ML-r2SCAN predicts that Au$_7$Ba$_2$Ge$_2$Sn in No. 166 has a bulk modulus B of 71 GPa.
ML-r²SCAN+rVV10 gives CaSe5 in C2/m a valence-band hole effective mass of 0.48 m0.
ML-r²SCAN+rVV10 predicts that monolayer GaTe on CoSi2(111) has an ideal work of separation (unrelaxed) of 0.33 J m⁻².
ML-r2SCAN predicts that Ca$_3$O$_{15}$PbW$_4$Zr$_2$ in No. 189 has a bulk modulus B of 146 GPa.
ML-r2SCAN gives a-B$_5$P$_{79}$W$_{16}$ (remark: a learned potential made the glass) an energy of formation ΔE$_f$ of -0.05 eV/atom.
ML-HSE06 gives AsBi$_3$S$_2$Te (101) in No. 11 (from the bulk band edges) a valence band maximum below the vacuum level of 5.19 eV.
ML-RPBE gives InMoN$_2$ (001) in No. 12 an energy of sulfur adsorption with the revised Perdew–Burke–Ernzerhof (RPBE) functional of -0.26 eV.
ML-r2SCAN gives Cu alloyed with Rh (T = 550 K) a segregation free energy at grain boundaries (ΔF$_{seg}$) of -0.13 eV.
ML-RPBE gives the (102) surface of KGeIrRuAu2 in I212121 an energy of nitrogen adsorption with the revised Perdew–Burke–Ernzerhof (RPBE) functional of 0.04 eV.
ML-r²SCAN with HSE06 band edges predicts that Si on S's site in Sb2SiS6 in Pc (in the growth that favours it most) (remark: further charges may be stable) has a formation energy (E$_F$ = E$_g$/2) of 2.51 eV.
ML-r²SCAN and HSE06 predicts that Cr$_2$S$_4$Sr in No. 227 has a low-frequency dielectric constant of 10.5.
ML-r²SCAN+rVV10 predicts that Ga$_9$Nb$_4$Os$_3$Se$_4$Te$_4$ (211) in No. 216 has an E$_{surf}$ of 0.98 J m⁻².